# Neural-network predictions for known or invented materials (not first-principles results)

compound & theory & remark & result \\
\hline
GaAs/AlGaAs (68.75% Al) heterojunction, pseudomorphic on CdS$_{0.125}$Se$_{0.875}$(001) & ML-HSE06 with spin–orbit coupling & this method failed a lab check & valence band discontinuity ΔE$_v$ (positive if higher in GaAs) 0.37 eV \\
GaAs0.0625Sb0.9375/In0.8125Al0.1875As on GaSb(110) & ML-HSE06 with spin–orbit coupling & this method failed a lab check & valence band discontinuity ΔE$_v$ (positive if higher in GaAs$_{0.0625}$Sb$_{0.9375}$) 0.64 eV \\
InAs0.8125P0.1875/AlAs0.5P0.5 on AlAs0.6875P0.3125(001) & ML-HSE06 with spin–orbit coupling & this method failed a lab check & valence band discontinuity ΔE$_v$ (positive if higher in InAs$_{0.8125}$P$_{0.1875}$) 1.03 eV \\
AlAs/GaAs0.125P0.875 on GaSb(001) & ML-HSE06 with spin–orbit coupling & this method failed a lab check & valence band discontinuity ΔE$_v$ (positive if higher in AlAs) -0.39 eV \\
SiGe (37.5% Ge)/Hg$_{0.125}$Zn$_{0.875}$S$_{0.875}$Se$_{0.125}$ heterojunction, pseudomorphic on Ge(110) & ML-HSE06 with spin–orbit coupling & this method failed a lab check & valence band discontinuity ΔE$_v$ (positive if higher in Si$_{0.625}$Ge$_{0.375}$) 1.35 eV \\
ZnS0.6875Te0.3125/Si0.625Ge0.375 on Ge(110) & ML-HSE06 with spin–orbit coupling & this method failed a lab check & valence band discontinuity ΔE$_v$ (positive if higher in ZnS$_{0.6875}$Te$_{0.3125}$) -0.79 eV \\
Al0.1875Ga0.8125Sb/In0.0625Ga0.9375As0.3125Sb0.6875 on In0.75Al0.25As(001) & ML-HSE06 with spin–orbit coupling & this method failed a lab check & valence band discontinuity ΔE$_v$ (positive if higher in Al$_{0.1875}$Ga$_{0.8125}$Sb) 0.14 eV \\
InGaP (43.75% In)/GaP heterojunction, pseudomorphic on Al$_{0.8125}$Ga$_{0.1875}$P(001) & ML-HSE06 with spin–orbit coupling & this method failed a lab check & valence band discontinuity ΔE$_v$ (positive if higher in In$_{0.4375}$Ga$_{0.5625}$P) 0.16 eV \\
AlGaAs (43.75% Al)/InGaP (62.5% In) heterojunction, pseudomorphic on GaAs(110) & ML-HSE06 with spin–orbit coupling & this method failed a lab check & valence band discontinuity ΔE$_v$ (positive if higher in Al$_{0.4375}$Ga$_{0.5625}$As) 0.15 eV \\
SiGe (87.5% Ge)/Li heterojunction, pseudomorphic on Ge(001) & ML-HSE06 with spin–orbit coupling & this method failed a lab check & valence band discontinuity ΔE$_v$ (positive if higher in Si$_{0.125}$Ge$_{0.875}$) 1.15 eV \\
Ge/Ge heterojunction, pseudomorphic on GaAs(001) & ML-HSE06 with spin–orbit coupling & this method failed a lab check & valence band discontinuity ΔE$_v$ (positive if higher in the first layer) -0.01 eV \\
GaAsSb (31.25% Sb)/Al$_{0.625}$Ga$_{0.375}$As$_{0.3125}$Sb$_{0.6875}$ heterojunction, pseudomorphic on InP(001) & ML-HSE06 with spin–orbit coupling & this method failed a lab check & valence band discontinuity ΔE$_v$ (positive if higher in GaAs$_{0.6875}$Sb$_{0.3125}$) 0.03 eV \\
Al0.9375Ga0.0625As/GaAs0.875P0.125 on GaP(001) & ML-HSE06 with spin–orbit coupling & this method failed a lab check & valence band discontinuity ΔE$_v$ (positive if higher in Al$_{0.9375}$Ga$_{0.0625}$As) -0.50 eV \\
GaAsSb (81.25% Sb)/In$_{0.1875}$Al$_{0.8125}$As$_{0.6875}$Sb$_{0.3125}$ heterojunction, pseudomorphic on In$_{0.75}$Al$_{0.25}$As(001) & ML-HSE06 with spin–orbit coupling & this method failed a lab check & valence band discontinuity ΔE$_v$ (positive if higher in GaAs$_{0.1875}$Sb$_{0.8125}$) 0.65 eV \\
Mg$_{0.0625}$Cd$_{0.0625}$Zn$_{0.875}$O/AlGaN (50% Al) heterojunction, pseudomorphic on Mg$_{0.0625}$Zn$_{0.9375}$O(0001) & ML-HSE06 with spin–orbit coupling & this method failed a lab check & valence band discontinuity ΔE$_v$ (positive if higher in Mg$_{0.0625}$Cd$_{0.0625}$Zn$_{0.875}$O) 0.28 eV \\
InGaP (81.25% In)/InGaAs (62.5% In) heterojunction, pseudomorphic on InP(110) & ML-HSE06 with spin–orbit coupling & this method failed a lab check & valence band discontinuity ΔE$_v$ (positive if higher in In$_{0.8125}$Ga$_{0.1875}$P) -0.44 eV \\
AlP/In$_{0.125}$Al$_{0.5625}$Ga$_{0.3125}$As$_{0.5}$P$_{0.5}$ heterojunction, pseudomorphic on In$_{0.49}$Ga$_{0.51}$As(001) & ML-HSE06 with spin–orbit coupling & this method failed a lab check & valence band discontinuity ΔE$_v$ (positive if higher in AlP) -0.33 eV \\
Al$_{0.5625}$Ga$_{0.4375}$As$_{0.1875}$Sb$_{0.8125}$/In$_{0.125}$Al$_{0.875}$As$_{0.375}$Sb$_{0.625}$ heterojunction, pseudomorphic on AlSb(001) & ML-HSE06 with spin–orbit coupling & this method failed a lab check & valence band discontinuity ΔE$_v$ (positive if higher in Al$_{0.5625}$Ga$_{0.4375}$As$_{0.1875}$Sb$_{0.8125}$) 0.22 eV \\
GaSb/In$_{0.1875}$Al$_{0.3125}$Ga$_{0.5}$As$_{0.375}$Sb$_{0.625}$ heterojunction, pseudomorphic on InP(001) & ML-HSE06 with spin–orbit coupling & this method failed a lab check & valence band discontinuity ΔE$_v$ (positive if higher in GaSb) 0.40 eV \\
InAlSb (18.75% In)/Al$_{0.875}$Ga$_{0.125}$P$_{0.0625}$Sb$_{0.9375}$ heterojunction, pseudomorphic on InAs$_{0.625}$P$_{0.375}$(110) & ML-HSE06 with spin–orbit coupling & this method failed a lab check & valence band discontinuity ΔE$_v$ (positive if higher in In$_{0.1875}$Al$_{0.8125}$Sb) 0.17 eV \\
InGaSb (18.75% In)/InAlAs (31.25% In) heterojunction, pseudomorphic on In$_{0.375}$Ga$_{0.625}$As(001) & ML-HSE06 with spin–orbit coupling & this method failed a lab check & valence band discontinuity ΔE$_v$ (positive if higher in In$_{0.1875}$Ga$_{0.8125}$Sb) 1.39 eV \\
Al0.125Ga0.875P/Al0.125Ga0.875As0.25P0.75 on GaAs0.1875P0.8125(001) & ML-HSE06 with spin–orbit coupling & this method failed a lab check & valence band discontinuity ΔE$_v$ (positive if higher in Al$_{0.125}$Ga$_{0.875}$P) -0.15 eV \\
Al$_{0.8125}$Ga$_{0.1875}$As$_{0.25}$Sb$_{0.75}$/AlAsSb (81.25% Sb) heterojunction, pseudomorphic on GaSb(001) & ML-HSE06 with spin–orbit coupling & this method failed a lab check & valence band discontinuity ΔE$_v$ (positive if higher in Al$_{0.8125}$Ga$_{0.1875}$As$_{0.25}$Sb$_{0.75}$) 0.09 eV \\
In0.125Al0.125Ga0.75As/In0.1875Al0.375Ga0.4375As on InAs(001) & ML-HSE06 with spin–orbit coupling & this method failed a lab check & valence band discontinuity ΔE$_v$ (positive if higher in In$_{0.125}$Al$_{0.125}$Ga$_{0.75}$As) 0.15 eV \\